Surrogate-model predictions

Within ML-r2SCAN+rVV10, I4/m Nb4N5(100) on I41/amd MoB(001) is found to have a work of separation of 2.72 J/m².